Learned estimates of DFT results for possibly hypothetical materials.

When Li2MgSiS4 (space group I-42m) is calculated with ML-r2SCAN, the electronic permittivity by r2SCAN is 4.03.